Estimated by a model fitted to DFT

InGaZnO4 (P2/m), nearest-neighbour pair of the B_In substitutional defect and substitutional Sn on the Ga site, an ordered alloy by surrogate HSE06 → binding energy (positive if they attract) (B_In(+1) + Sn_Ga(+1) → B_In–Sn_Ga(+2)) -0.07 eV
corundum (Al2O3), nearest-neighbor pair of a Li interstitial and P on the O site by ML-HSE06 → binding energy (positive if they attract) (P_O(+5) + Li_i(+1) → P_O–Li_i(+6)) -1.4 eV
wurtzite AlN (P63mc), Si substituting for Al with Sn at a site normally held by Al as its nearest neighbour by ML-HSE06 → pair binding energy (Si_Al(-1) + Sn_Al(-1) → Si_Al–Sn_Al(-2)) 1.04 eV
B4 ZnO, Na_Zn-K_i pair by ML-estimated HSE06 → defect-pair binding energy for Na_Zn(-1) + K_i(+1) → Na_Zn–K_i(0) 0.69 eV
beta-Ga2O3 (C2/m), complex of a Sc_Ga substitution and a Zr atom occupying a Ga site by surrogate HSE06 → neutral-state association energy 0.08 eV
rutile GeO2 (P42/mnm), Ag substituting for Ge and Hf occupying one Ge site side by side by ML-predicted HSE06 → binding energy (positive if they attract) (Fermi level at mid-gap) 0.3 eV
α-quartz SiO2, Ca_Si-F_O pair by estimated HSE06 → energy gain upon Ca_Si(-2) + F_O(-1) → Ca_Si–F_O(-3) -0.41 eV
monoclinic HfO2, F substituting for O and one La atom in place of a host Hf atom on neighbouring sites by surrogate HSE06 → complex binding energy, F_O(+1) + La_Hf(-1) → F_O–La_Hf(0) 0.56 eV
rock-salt MgO, Ag on Mg's site next to F on O's site by surrogate HSE06 → binding energy of the neutral pair 5.07 eV
3C-SiC, In at a site normally held by Si paired with Mn at an interstitial site at nearest-neighbour distance by ML-estimated HSE06 → reaction energy gain for In_Si(0) + Mn_i(+2) → In_Si–Mn_i(+2) 1.6 eV
h-BN, Ca_B substitution beside B substituting for N by ML-HSE06 → charge-neutral pair binding energy 2.38 eV
monoclinic ZrO2, tungsten substituting for zirconium beside fluorine substituting for oxygen by ML-HSE06 → energy lowering upon pairing, F_O(+1) + W_Zr(+2) → F_O–W_Zr(+3) -0.38 eV